Surrogate-model predictions

## SrTiO3 (I4/mcm), I on interstitial sites with charge -1, tetragonal
ML-r2SCAN results
migration barrier: 1.25 eV